These calculated values have been blurred a little, so none is exact.

The conduction band offset of Al0.5625Ga0.4375As0.125P0.875 with respect to AlAs0.1875P0.8125 obtained with approximate HSE06+SOC for the AlAs0.1875P0.8125/Al0.5625Ga0.4375As0.125P0.875 interface, coherently strained to (001)-oriented GaP is about 0.2 eV.
For Fe_Al or Fe_In at the In0.5Al0.5As/InP(001) interface (2D concentration of 1.43×10¹⁴ atoms per cm²), approximate DFT-HSE06 gives the E(solute at interface) − E(solute in bulk In0.5Al0.5As) as -0.11 eV.
Note that the approximate DFT-r2SCAN E_b(sol–vac) (attraction positive) for vacancy-assisted diffusion of substitutional chromium on silver sites in fcc silver is about 0.0 eV.
For the Al0.875Ga0.125N/Al0.4375Ga0.5625N interface, coherently strained to (0001)-oriented GaN, the approximate HSE06+SOC conduction band offset of Al0.4375Ga0.5625N with respect to Al0.875Ga0.125N is about -0.59 eV.
What does approximate DFT-HSE06 give for the (−/2−) CTL below the CBM of Mg on Hf's site next to a vacancy of O in monoclinic HfO2 (P21/c)? 1.0 eV.
As for Ga for Si in plane 2 (site 6, with 2 Ti and 4 Si as neighbours) at a contact of amorphous Ti0.50Si0.50 on Si, wide sample 3, the segregation energy relative to the bulk with approximate HSE06 (VASP, unrelaxed) comes out at -1.32 eV.
The approximate DFT-HSE06 prediction for the pair binding energy (neutral defects, positive means attraction) of the O_C–F_i complex in 4H-silicon carbide is about 5.18 eV.
With approximate DFT-HSE06, the band line-up shift (GaAs minus Ge) for Sn_Ge at the GaAs/Ge(110) heterointerface (2D concentration of 1.46×10¹⁴ atoms per cm²) is -0.01 eV.
The approximate DFT-HSE06 value of the pair binding energy (Fermi level in the middle of the gap, positive means attraction) for the In_Sn–N_O complex in rutile tin dioxide is 0.1 eV.
For trigonal Mg3Sb2(0001) with a cubic AlAs(110) overlayer, we find the approximate r²SCAN+rVV10 with HSE06 band edges conduction band offset of AlAs with respect to Mg3Sb2 to be about 1.10 eV.
In this work, the valence band offset of Si0.34375Ge0.53125Sn0.125 with respect to Ge for the Si0.34375Ge0.53125Sn0.125/Ge interface, coherently strained to (001)-oriented Ge at the approximate HSE06+SOC level is about -0.20 eV.
Evaluating the migration barrier in all three dimensions for lithium hopping between interstitial positions in zinc-blende aluminum arsenide (singly positive) with approximate DFT-HSE06 gives about 0.4 eV.
For the Si-on-Si0.75Ge0.25(001) heterojunction with B incorporated on an interfacial Ge or Si lattice site (2D concentration of 1.66×10¹⁴ atoms per cm²) (remark: the alloy is an ordered stand-in), the relative energy (Si site in the 2nd atomic layer of Si0.75Ge0.25 vs. main interface site) at the approximate DFT-HSE06 level of theory is about 0.01 eV.
